crystal & symmetry & method & refractive index at 589 nm \\
\hline
In₆O₁₂W & Ama2, orthorhombic & ML-r2SCAN shifted to the HSE06 gap & 2.17 \\
CaO₂V & R-3m, rhombohedral & ML-r2SCAN+U shifted to the HSE06 gap & 2.15 \\
CsRbAl2As2O7 & P1 & ML-r2SCAN shifted to the HSE06 gap & 1.68 \\
BaGeHgS₄ & Ama2, orthorhombic & ML-r2SCAN shifted to the HSE06 gap & 2.42 \\